# Predictions of a model fitted to DFT for known or invented materials (not calculations)

Task: estimate the ML-r²SCAN result for CaBe2Ge2-type SrPt₂As₂.
Answer: ε″ (interband, 5 eV) 7.33

Q: What does ML-r²SCAN give for La5Ni2 (C2/c)?
A: The ε″ (interband, 5 eV) is 4.93.

Q: What does ML-r²SCAN give for SnPtAu₄ (Amm2, no. 38)?
A: The ε″ (interband, 5 eV) is 6.57.

Task: estimate the ML-r²SCAN result for Ga12Si4Ag2GeRh5 (P1).
Answer: ε″ (interband, 5 eV) 10.1

Q: What does ML-r²SCAN give for Sr₂MgZr (Cmmm, no. 65)?
A: The ε″ (interband, 5 eV) is 2.39.

Task: estimate the ML-r²SCAN result for ordered N₃In₀.₇₅Ga₀.₂₅ (P4/mmm, no. 123).
Answer: ε″ (interband, 5 eV) 3.55

Q: What does ML-r²SCAN give for AgAuIn₄ (P4/mmm, no. 123)?
A: The ε″ (interband, 5 eV) is 2.55.

Q: What does ML-r²SCAN give for Pt2Rh3Au5 (I213)?
A: The ε″ (interband, 5 eV) is 5.26.

Task: estimate the ML-r²SCAN result for La₅RuIn₄ (P4/mmm, no. 123).
Answer: ε″ (interband, 5 eV) 6.64

Q: What does ML-r²SCAN give for Ag₅Ru₆As (R3̄, no. 148)?
A: The ε″ (interband, 5 eV) is 6.31.

Q: What does ML-r²SCAN give for Ti₃Pt (Pm3̄m, no. 221)?
A: The ε″ (interband, 5 eV) is 10.2.

Task: estimate the ML-r²SCAN result for Ni₂RhHo (Fmmm, no. 69).
Answer: ε″ (interband, 5 eV) 7.36